# Approximate values from a learned model for known or invented materials

[ML-r2SCAN+rVV10] a-Si0.8B0.2OxNy (N/(N+O) = 0.79) (remark: a learned potential made the glass): formation energy = -1.35 eV per atom
[ML-r2SCAN+rVV10] Sn(100)/fluorite-structured CaF2(110) stack (remark: this method failed a lab check): W_sep = 0.33 J/m^2
[ML-r2SCAN+rVV10 with HSE06 band edges] Cu3Sn(021)/Ga2Te5(121) stack (remark: this method failed a lab check): electron Schottky barrier = 0.70 eV
[ML-r2SCAN+rVV10] Ag(001)/orthorhombic perovskite-structured YAlO3(001) stack (remark: this method failed a lab check): W_sep = 0.90 J/m^2
[ML-r2SCAN meta-GGA] Ba4Cu3Sn (Pmm2, no. 25): plasma frequency = 2.15 eV
[ML-r2SCAN meta-GGA] Ho4AlS2 (Cmcm, no. 63), (023) facet: work function φ = 3.14 eV
[ML-r2SCAN meta-GGA] largely disordered Ti3W on amorphous ZrO2 with 2 O/nm² between them (remark: a learned potential made the glass): rigid work of separation = 4.49 J/m^2
[ML-r2SCAN meta-GGA] CoGe2Al (Cmcm, no. 63), (110) facet: work function φ = 4.50 eV
[ML-RPBE] Ta3SiN2 (P63/mmc, no. 194), (0001) facet: energy of hydrogen adsorption with the revised Perdew–Burke–Ernzerhof (RPBE) functional = -0.59 eV
[ML-r2SCAN+rVV10] amorphous Al37In37Sn26 oxide (remark: a learned potential made the glass): ρ = 5.64 g/cm³
[ML-r2SCAN+rVV10] a-Ca0.69Ti0.22P0.09O1.355 (remark: a learned potential made the glass): Young's modulus E = 76 GPa
[ML-HSE06 hybrid DFT] Y8In3RuTa3AsO28 (P1): predicted band gap = 2.38 eV